Machine-learning estimates, not calculations

Fd-3m LaMg2(111) on I4/mcm CoSn2(110) was studied in surrogate r2SCAN+rVV10, where its W_sep equals 2.35 J/m^2. Within surrogate r2SCAN+rVV10, TiW(111) (Fd-3m) [bcc (111)] on a HfMo2(111) (Fd-3m) substrate is found to have a W_sep of 5.36 J/m^2.